ML-r²SCAN with HSE06's shift gives a-ZrO$_{2}$-HfO$_{2}$-GeO$_{2}$ (molar ratio 67:25:8) (remark: a learned potential made the glass; this method failed a lab check) an estimated Tauc bandgap E$_{g}$ of 5.14 eV.
ML-r²SCAN with HSE06's shift gives a-Si$_{0.74}$Mg$_{0.26}$O$_{0.87}$N$_{0.58}$ (remark: a learned potential made the glass; this method failed a lab check) an estimated Tauc bandgap E$_{g}$ of 5.26 eV.
ML-r²SCAN with HSE06's shift gives a-Hf$_{0.74}$Al$_{0.26}$O$_{1.68}$N$_{0.13}$ (remark: a learned potential made the glass; this method failed a lab check) an estimated Tauc bandgap E$_{g}$ of 4.69 eV.
ML-r²SCAN with HSE06's shift predicts that amorphous Zr76Si24 oxide (remark: a learned potential made the glass; this method failed a lab check) has an estimated Tauc bandgap E$_{g}$ of 5.27 eV.
ML-r²SCAN with HSE06's shift gives a-Al$_{2}$O$_{3}$-ZnO-B$_{2}$O$_{3}$-BaO (molar ratio 59.5:26.4:5.8:8.3) (remark: a learned potential made the glass; this method failed a lab check) an estimated Tauc bandgap E$_{g}$ of 4.77 eV.
ML-r²SCAN with HSE06's shift predicts that a-TiO$_{2}$-Nb$_{2}$O$_{5}$-La$_{2}$O$_{3}$-Li$_{2}$O (molar ratio 71:17.4:9:2.6) (remark: a learned potential made the glass; this method failed a lab check) has an estimated Tauc bandgap E$_{g}$ of 4.17 eV.
ML-r²SCAN with HSE06's shift predicts that a-Si$_{0.85}$B$_{0.15}$O$_{0.72}$N$_{0.81}$ (remark: a learned potential made the glass; this method failed a lab check) has an estimated Tauc bandgap E$_{g}$ of 4.99 eV.
ML-r²SCAN with HSE06's shift predicts that amorphous Sn32Na26Si23Al19 oxynitride with 30% N (remark: a learned potential made the glass; this method failed a lab check) has an estimated Tauc bandgap E$_{g}$ of 3.18 eV.
ML-r²SCAN with HSE06's shift predicts that a-S$_{61}$Te$_{19}$Hf$_{12}$Ga$_{8}$ (remark: a learned potential made the glass; this method failed a lab check) has an estimated Tauc bandgap E$_{g}$ of 1.24 eV.
ML-r²SCAN with HSE06's shift predicts that amorphous Mg69Hf31 oxide (remark: a learned potential made the glass; this method failed a lab check) has an estimated Tauc bandgap E$_{g}$ of 5.27 eV.
ML-r²SCAN with HSE06's shift gives amorphous Nb32Ta32Ti20S16 oxide (remark: a learned potential made the glass; this method failed a lab check) an estimated Tauc bandgap E$_{g}$ of 4.19 eV.
ML-r²SCAN with HSE06's shift gives a-Ta$_{2}$O$_{5}$-Ga$_{2}$O$_{3}$ (molar ratio 54:46) (remark: a learned potential made the glass; this method failed a lab check) an estimated Tauc bandgap E$_{g}$ of 4.86 eV.